# Output of a DFT surrogate for possibly hypothetical materials

Calculations on Ga0.375In0.625P/Ge0.5Si0.5 grown on GaAs(110) with ML-HSE06 + SOC (remark: this method failed a lab check) yield a conduction band offset of Si0.5Ge0.5 with respect to In0.625Ga0.375P of -0.2 eV.